# Approximate values from a learned model for real and hypothetical materials

| formula | method | remark | n-type SBH [eV] |
|---|---|---|---|
| ScCu deposited on AlGaN2(0001) | ML-r2SCAN with HSE06 band edges | this method failed a lab check | 1.32 |
| OsO2 deposited on 3C-SiC(001) | ML-r2SCAN with HSE06 band edges | this method failed a lab check | 0.52 |
| YZn12 deposited on AlGaAs2(001) | ML-r2SCAN with HSE06 band edges | this method failed a lab check | 0.77 |
| Sc5Sn3 deposited on diamond(001) | ML-r2SCAN with HSE06 band edges | this method failed a lab check | 4.03 |
| CuAl deposited on Si(110) | ML-r2SCAN with HSE06 band edges | this method failed a lab check | 0.59 |
| TaC deposited on AlN(0001) | ML-r2SCAN with HSE06 band edges | this method failed a lab check | 1.99 |
| PtAl2 deposited on H-terminated diamond(110) | ML-r2SCAN with HSE06 band edges | this method failed a lab check | 4.90 |
| Mo2N on c-BN(001) | ML-r2SCAN with HSE06 band edges | this method failed a lab check | 3.86 |
| PtIn2 deposited on β-Ga2O3(001) | ML-r2SCAN with HSE06 band edges | this method failed a lab check | 0.98 |
| Pt2Sn3 deposited on Si(110) | ML-r2SCAN with HSE06 band edges | this method failed a lab check | 0.71 |
| Ta5Si3 deposited on Cd2SeTe(110) | ML-r2SCAN with HSE06 band edges | this method failed a lab check | -0.24 |
| CoB deposited on Si(001), with Se segregated at the interface | ML-r2SCAN with HSE06 band edges | this method failed a lab check | 0.38 |
| ZrZn2 deposited on SiGe(001) | ML-r2SCAN with HSE06 band edges | this method failed a lab check | 0.46 |
| LaNi3 deposited on Si(001), with Ge segregated at the interface | ML-r2SCAN with HSE06 band edges | this method failed a lab check | 0.32 |
| TiN deposited on AlAs(110) | ML-r2SCAN with HSE06 band edges | this method failed a lab check | 0.93 |
| Hf5Si3 deposited on Si(110), with Sn segregated at the interface | ML-r2SCAN with HSE06 band edges | this method failed a lab check | 0.38 |